At the ML-DFT (r2SCAN) level, tetragonal Y₃ZrFe₂Co₂Ni₁₃ (I4̄m2) shows an unscreened plasma frequency of 2.7 eV.

According to ML-HSE06 with spin–orbit coupling, AlAs₀.₄₃₇₅P₀.₅₆₂₅/In₀.₀₆₂₅Al₀.₉₃₇₅As₀.₈₇₅Sb₀.₁₂₅, strained to InP (001) (remark: this method failed a lab check) has a valence band discontinuity ΔE_v (positive if higher in AlAs₀.₄₃₇₅P₀.₅₆₂₅) of -0.3 eV.

According to ML-DFT (r2SCAN), NbRh on AlP(001) has an interface energy per unit area of 0.5 J/m².

According to ML-r2SCAN+U, monoclinic BaMoF₇ (P2₁/m) has a hole eff. mass of 21 m0.

According to ML-r2SCAN with HSE06 band edges, the interface between VNi₃ and AlP(001) (remark: this method failed a lab check) has an n-type SBH of 0.8 eV.

At the ML-DFT (r2SCAN) level, the (001) tetragonal LiGa₃P₂S₂ surface (P4̄m2) shows a valence band maximum below the vacuum level of 4.1 eV.

At the ML-r2SCAN with HSE06 band edges level, Cu on La's site in SrLaCuN2 (I41/amd) (in the growth that favours it most) (remark: further charges may be stable) shows an E_form (E_F at midgap) of 3.1 eV.

At the ML-r2SCAN+rVV10 level, Pm-3m RuAl(110) on P21/c BaO2H2(10-1) (remark: this method failed a lab check) shows a separation work of 1.0 J/m².

At the ML-HSE06 on a learned potential's paths level, Cd vacancy diffusion in cubic cadmium pyroantimonate (Fd3̄m) (ion charge: 2, path: the easiest) shows a migration energy barrier of 1.8 eV.

At the ML-HSE06 with spin–orbit coupling level, In₀.₀₆₂₅Ga₀.₉₃₇₅As/GaAs, strained to GaAs (001) (remark: this method failed a lab check) shows a conduction band discontinuity ΔE_c (positive if higher in GaAs) of 0.1 eV.

According to ML-HSE06 with spin–orbit coupling, GaSb/Hg0.0625Zn0.9375Te on InP(001) (remark: this method failed a lab check) has a conduction band discontinuity ΔE_c (positive if higher in Hg₀.₀₆₂₅Zn₀.₉₃₇₅Te) of 0.4 eV.

According to ML-r2SCAN+rVV10 with HSE06 band edges, Fdd2 Ag2O3(010) on F-43m GaAs(110) has a valence band discontinuity ΔE_v (positive if higher in Ag₂O₃) of -1.2 eV.

At the ML-r2SCAN+rVV10 with HSE06 band edges level, the Fᵢ defect in triclinic TlNbF₈ (P1̄) (remark: further charges may be stable) shows a (−1/0) defect level above the top of the valence band of 2.5 eV.

At the ML-DFT (PBEsol) level, monoclinic ordered Ga₀.₂In₀.₈Zr (C2/m) shows a formation energy from the elements of -0.4 eV per atom.

According to ML-DFT (r2SCAN), amorphous Au80Si20 oxide (remark: a learned potential made the glass) has a static relative permittivity ε_r of 12.

At the ML-r2SCAN+rVV10 level, amorphous Si80Ta20 oxynitride with 28% N (remark: a learned potential made the glass) shows a density of 3.8 g/cm^3.